Estimates, from a fitted model

For each compound: ML-estimated bulk modulus [GPa]; ML-estimated energy of formation [eV/atom]; ML-estimated average atomic volume [Å³]; ML-estimated thermal conductivity κ [W/(cm K)]
Ho₃AlO₆ (space group Cmc2₁) = 162 -3.8 12.98 0.0372
ScSbO₄ = 201 -2.7 11.54 0.282
KBe₂Cl₅ (space group P1) = 14.5 -1.9 24.2 0.0155
SrSi₆S₈ = 35.1 -0.8 22.3 0.0153
Rb6Zn2O5 = 35.6 -1.5 21.9 0.0123
LaPdHg = 76 -0.74 23.4 0.132
Sr₃Zn₄As₃F₅ = 63 -2.2 17.84 0.0199
Ni1.92Ti0.312Ge0.728S4 = 78 -0.62 16.89 0.0204
FeRuRePt = 293 -0.09 13.68 0.248
Zr₃N₂ = 195 -1.6 14.41 0.207
Mn₂Cd = 84 0.04 16.32 0.188
Ti₄.₉Al₀.₁Si₃ = 139 -0.79 15.50 0.117
BiGa2Se4 = 26.7 -0.61 26.6 0.0103
Mn₀.₉₈Mg₀.₀₀₉₉Li₀.₀₀₀₁Ca₀.₀₁CO₃ = 111 -1.9 10.34 0.0395
rubidium strontium fluoride = 42.7 -3.7 20.1 0.0237
BaCoGe₃ = 71 -0.44 20.2 0.175